Estimates, from a fitted model

compound | ML-estimated Debye temperature Θ_D [kelvin]
V0.9Nb0.1: 357
yttrium rhodium silicide (YRh4Si4) (P42/nmc): 459
Rh0.6Ir0.4Sb2: 308
magnesium cadmium nickel oxide (Mg0.9Cd0.1Ni3O): 398
COP6: 308
lutetium germanide (LuGe3): 290
YbSi1.99P0.01Pt2: 226
intermetallic YAl9Cu3: 499
ytterbium beryllium antimonide (YbBe2Sb2): 260
DyGeIr: 296
intermetallic Re0.1Pt0.9: 242
lanthanum ruthenium cobalt silicide (LaRu0.9Co0.1Si3): 403
intermetallic LuCr6Pd6: 321
intermetallic YNbCa: 219
yttrium indium bromide (Y3InBr12): 138
intermetallic CaRh2Ga2: 268